Approximate values: calculated results with some random noise added.

For a system consisting of PbI₂(0001) [P6₃mc] [4H polytype]/MnO₂(101) [P4₂/mnm], the approximate r²SCAN+rVV10 with HSE06 band edges CBO (PbI₂ relative to MnO₂) is 1.5 eV.
Approximate r²SCAN (VASP, relaxed) predicts the ΔE_seg (bulk reference) for In-doped a-Ti₀.₃₃(Si,Ge)0.67/Si₀.₅Ge₀.₅ contact sample 4 (dopant on Si site 2, plane 3, coordination: 1 Ge + 3 Si) to be about -0.54 eV.
With approximate PBE0, the (1+/0) donor level above the valence band for an Y substitutional on Ge in hexagonal GeO₂ (remark: Y_Ge can rearrange into a lower defect; the host may rearrange around Y_Ge(+1)) is about 1.6 eV.
For the (2-/4-) transition level above the valence band of a vacancy of In next to interstitial F in bixbyite In2O3 (Ia-3) (remark: v_In–F_i(-2) can rearrange into a lower defect; the host may rearrange around v_In–F_i(-2); v_In–F_i(-4) may not be converged; v_In–F_i can rearrange into a lower defect; at or just beyond a band edge in HSE06), approximate DFT (r2SCAN) yields 1.76 eV.
Question: For Ta on Zr's site next to a vacancy of O in monoclinic ZrO2 (P21/c), what is the E_rel (lowest found at r = 4.57 Å, q = +3, zero at the nearest pair) in approximate DFT (r2SCAN)? Answer: 0.17 eV.
This section concerns Sn migration by the interstitial mechanism in InGaZnO4 (P2/m, ordered crystalline, charge +4) (remark: In r2SCAN a form with the displaced host atom further from the guest, or the host further rearranged, lies up to 0.9 eV below the lowest compact form), whose upper-bound estimate of the three-dimensional migration energy barrier in approximate DFT (r2SCAN) is about 2.77 eV.
In approximate r²SCAN+rVV10 with HSE06 band edges, the n-SBH associated with Ag(001) on a LaScO₃(001) substrate is about 2.71 eV.
Q: What is the approximate hybrid DFT (HSE06) metastable (1-/2-) double acceptor level above the valence band for a pair made of a Ti substitutional on Hf and a H interstitial defect in monoclinic HfO₂ (P2₁/c, #14)? A: about 3.89 eV.
Question: For the Co(0001) [P6₃/mmc]/CsICl₂(123̄2) [R3̄m] contact (remark: this method failed a lab check: a barrier's change between two metals on one substrate), what is the p-SBH in approximate r²SCAN+rVV10 with HSE06 band edges? Answer: about 2.5 eV.
Our approximate DFT (r2SCAN) estimate of the energy change on moving the impurity from bulk germanium to the interface for substitutional Pb on Ge or Si sites at the Ge/Si(001) interface (1.69×10¹⁴ per cm²) is 0.00 eV.
With the approximate hybrid DFT (HSE06) functional, the association energy (> 0 is attractive) for neutral defects for a pair made of a Ca substitutional on Al and an O-site vacancy in corundum (Al₂O₃) works out to 4.78 eV.
Modelling Mgᵢ diffusion in hexagonal BN (P6₃/mmc, #194, q = +2) with approximate hybrid DFT (HSE06), one finds that the E_mig within the (0 0 1) plane is 0.97 eV.
For I-42m Cu2CdSnTe4(101) on P42/nmc HfO2(101), the CBO (Cu₂CdSnTe₄ relative to HfO₂) at the approximate r²SCAN+rVV10 with HSE06 band edges level of theory is about -1.68 eV.
